Approximate values from a learned model for known or invented materials.

* SrTi5O11 [Pmn21], neutral O vacancy, O-rich: ML-DFT-r2SCAN formation energy 4.86 eV
* orthorhombic Na₄AgCl₅ [Immm], indium at an interstitial site: an ML model of the study of a defect (r²SCAN+rVV10, against HSE06's band edges) (remark: further charges may be stable) E_form (mid-gap Fermi level, growth conditions favoring the defect) 3.49 eV
* amorphous Al₂O₃–LaNi interface: ML-DFT-r2SCAN (remark: a learned potential made the glass) ideal work of separation with unrelaxed surfaces 2.63 J/m2
* TiPd15Sb4 [P4/mmm]: ML-DFT-r2SCAN ΔH_f -0.39 eV/atom
* Ag (111)/LiTaO₃ (112̄0) interface: ML-r²SCAN+rVV10 with HSE06 band edges n-type Schottky barrier 1.24 eV
* monoclinic TlCOF₃ [P2₁/c]: ML-DFT-r2SCAN r2SCAN electronic dielectric constant 2.61
* tetragonal Sn (110) grown on orthorhombic PtO₂ (010): ML-r²SCAN+rVV10 (remark: this method failed a lab check) work of separation 2.97 J/m2
* rhombohedral Zn₃La(CN₂)₂F₅ [R3̄]: ML-DFT-r2SCAN electron effective mass 0.97 m_e
* In0.75Ga0.25As/InAs0.0625P0.9375 on InAs(001): ML-HSE06 with spin–orbit coupling (remark: this method failed a lab check) valence band step from InAs₀.₀₆₂₅P₀.₉₃₇₅ to In₀.₇₅Ga₀.₂₅As 0.29 eV
* C5H10N2O [Cc]: ML-DFT-r2SCAN bulk modulus B_0 12.4 GPa
* hexagonal La₃Mg₁₀Cu₄Ru₅ [P6/mmm], single La ↔ Ru site swap, charge: 0: ML-DFT-r2SCAN formation energy of a close antisite pair 2.51 eV
* In₀.₇₅Ga₀.₂₅As₀.₈₁₂₅Sb₀.₁₈₇₅/AlSb heterostructure grown on GaSb(001): ML-HSE06 with spin–orbit coupling (remark: this method failed a lab check) valence band step from AlSb to In₀.₇₅Ga₀.₂₅As₀.₈₁₂₅Sb₀.₁₈₇₅ 0.01 eV
* Na2C2O4N8·3H2O [C2]: ML-DFT-r2SCAN static dielectric constant 5.08
* monoclinic PtCuAl₃(100) slab [P2₁/m]: ML-DFT-r2SCAN vacuum work function 4.37 eV
* 56SiO₂-40.4HfO₂-3.6P₂O₅ glass (mol%): ML-r²SCAN with HSE06's shift (remark: a learned potential made the glass; this method failed a lab check) predicted Tauc gap 6.19 eV
* monoclinic Zn₃Mo₂O₉ [P2₁/m], hydrogen at an interstitial site: ML-r²SCAN with HSE06 band edges (remark: further charges may be stable) (0/-1) charge transition level above the VBM 4.04 eV
* ZnBi2RuO6 [P-1]: ML-DFT-r2SCAN modulus of elasticity in shear 36.6 GPa
* Ti₃₆Bi₃₀Co₂₁N₁₃ glass: ML-DFT-r2SCAN (remark: a learned potential made the glass) formation energy -0.29 eV/atom
* Si₄₆H₅₄ glass (1.818 g/cm3): ML-DFT-r2SCAN (remark: a learned potential made the glass) dielectric constant κ (static) 8.2
* monoclinic C₁₀H₁₇IO₅ [P2₁]: ML-r²SCAN+rVV10 hole eff. mass 10.5 m_e
* R-3m Ba2NF(10-14) on C2/c ZrMo2O8(001): ML-r²SCAN+rVV10 with HSE06 band edges valence band step from ZrMo₂O₈ to Ba₂NF 3.21 eV
* Sc2(SeO4)3 [P4332], (100) surface, from the bulk band edges: ML-DFT-HSE06 ionisation energy 9.92 eV
* Ca5Pd2In [I4/mcm]: ML-DFT-r2SCAN room-temperature resistivity 36.6 μΩ-cm
* orthorhombic Y₃PtC [Cmcm]: ML-r²SCAN, quasi-harmonic to first order r2SCAN-calculated average linear thermal expansivity at T = 300 K 9.7 ppm/K
* K3ZnF6 [P21/c]: ML-DFT-r2SCAN electron effective mass 17.9 m_e
* orthorhombic Y₅Sn₂Rh₈Au [Pmmm], single Sn ↔ Y site swap, charge: 0: ML-DFT-r2SCAN formation energy of a close antisite pair 0.85 eV
* tetragonal Zn₂SnO₄(101) slab [I4̄2m]: ML-RPBE H adsorption energy (RPBE) 0.01 eV
* cubic As₄S₃ [P2₁3], bromine on the sulfur site: ML-r²SCAN+rVV10 with HSE06 band edges (remark: further charges may be stable) (+1/0) charge transition level above the VBM 1.36 eV
* Ge₁₀As₆₂S₂₈ glass: ML-r²SCAN+D3 (remark: a learned potential made the glass) formation energy 0.01 eV/atom
* stack of two Ta₂PdTe₆ monolayers: ML-r²SCAN+rVV10 (remark: this method failed a lab check) work of separation 0.352 J/m2
* orthorhombic K₂PbCl₄ [Pbam]: ML-DFT-r2SCAN modulus of elasticity in shear 8.5 GPa
* AlHfNbO6 [Cmc21], (100) surface, from the bulk band edges: ML-DFT-r2SCAN ionisation energy 7.58 eV